Surrogate-model predictions

With estimated HSE06, we obtain for the Li_Hf-O_Hf pair in HfO2 (Pca21) (remark: shallow levels aren't counted) a position of the -3/-4 level above the VBM of 3.69 eV.
Calculations on Mo on the Ga sublattice and N on the O sublattice on neighbouring sites in β-Ga2O3 with ML-estimated HSE06 yield a pair binding energy (Mo_Ga(0) + N_O(-1) → Mo_Ga–N_O(-1)) of 0.08 eV.
Calculations on the La_C substitutional defect in the first coordination shell of Sb on the Si sublattice in 4H-SiC with surrogate HSE06 (remark: shallow levels aren't counted) yield a transition level for +4/+3 relative to the VBM of 0.02 eV.
Calculations on Ta incorporated on the Al sublattice adjacent to interstitial vanadium in α-Al₂O₃ with ML-predicted DFT-HSE06 yield a complex binding energy (Ta_{Al} (q = +2) + vanadiumᵢ (q = +3) ⇌ (Ta_{Al}-vanadiumᵢ) (q = +5), positive if bound) of -2.06 eV.
With ML-predicted r2SCAN, we obtain for interstitial Hf atoms, q = +2 in zinc-blende GaAs a rate-limiting migration barrier of 1.62 eV.
Calculations on C on Si's site next to Y on Si's site in alpha-quartz SiO2 with ML-estimated HSE06 yield a binding energy (positive if they attract) (Fermi level at the conduction band's bottom) of 0.75 eV.
Calculations on a complex of Zn at a Zr site and interstitial N in monoclinic ZrO2 (P21/c) with surrogate HSE06 yield a neutral binding energy of 4.14 eV.
With ML-predicted HSE06, we obtain for a nearest-neighbor pair of a N vacancy and a F_N substitution in hexagonal GaN (remark: shallow levels aren't counted) a position of the +3/+1 level above the VBM of 1.97 eV.
Calculations on one Ni atom in an interstitial position paired with Ca at a site normally held by Al at nearest-neighbour distance in 2H-AlN with ML-estimated HSE06 (remark: shallow levels aren't counted) yield a +1/0 thermodynamic level (from VBM) of 1.89 eV.
With ML-predicted HSE06, we obtain for H_i carrying total charge -1 in rhombohedral LaAlO3 a migration barrier of 0.89 eV.